crystal	method	remark	Young's modulus [GPa]
melt-quenched amorphous La–Zr–O (33.9 at.% La, 5.1 at.% Zr and 61 at.% O)	ML-r2SCAN+rVV10	a learned potential made the glass	82
amorphous Si78C15H7 at 2.336 g/cm³	ML-r2SCAN+rVV10	a learned potential made the glass	127